Surrogate-model predictions

Si-I, Sn-on-Si substitution in the first coordination shell of an extra Mn atom between lattice sites by ML-estimated HSE06 -> fixed-charge binding energy (q = 0) 0.1 eV